Estimates, from a fitted model

ML-estimated specific resistance [μΩ·cm]:
B3Zr2 18.8
Zr0.083Ti0.955Al1.95Si0.012 31.1
TbYbSi 137
InIr 26.9
Ge3Te 103
Ag2Ge2Y 24.7
Sr0.2Ba0.8 51
MnO2Rh (R-3m, No. 166) 16.4
EuMg3Ni 48.1
B12Ni 18.5
As2Cr2Mn 210
Ca5HfPb3 (P6_3/mcm, No. 193) 157
Hf3BO2 53